| Compound | Space group | System | Method | Remark | Result |
|---|---|---|---|---|---|
| Cd<sub>2</sub>TeS | P3m1, no. 156 | at 300 K | ML-r2SCAN | - | isotopically pure lattice thermal conductivity 4.1 W/(m K) |
| P<sub>2</sub>TeSe<sub>6</sub> | R3, no. 146 | - | ML-r2SCAN+rVV10 | - | electron effective mass 1.61 electron masses |
| amorphous Si<sub>0.68</sub>Ti<sub>0.32</sub>O<sub>x</sub>N<sub>y</sub> (N/(N+O) = 0.55) | - | - | ML-r2SCAN | a learned potential made the glass | static dielectric constant 11.7 |
| bismuth(0001) on top of N-ended antiperovskite-type Ti<sub>3</sub>AlN(001) | - | - | ML-r2SCAN+rVV10 | this method failed a lab check | work of separation 0.93 J/m² |
| hexagonal cobalt(0001)/NdGa<sub>2</sub>(10-11) junction, lattice match 2 | - | - | ML-r2SCAN+rVV10 | this method failed a lab check | work of separation 2.94 J/m² |
| β-(Al<sub>x</sub>Ga<sub>1−x</sub>)<sub>2</sub>O<sub>3</sub> (x = 0.25)–β-Al<sub>1.25</sub>In<sub>0.5</sub>Ga<sub>0.25</sub>O<sub>3</sub> heterointerface, (010) orientation, at the in-plane lattice constant of β-AlGaO<sub>3</sub> | - | - | an ML model of a dielectric-dependent hybrid+SOC | this method failed a lab check | hole barrier from the first layer into the second 0.16 eV |
| indium in gold at 450 K | - | - | ML-r2SCAN | - | free energy of segregation to grain boundaries -0.27 eV |
| HfTl<sub>3</sub>Sb<sub>2</sub>Ge<sub>2</sub> | R3, no. 146 | - | ML-r2SCAN | - | formation energy -0.08 eV per atom |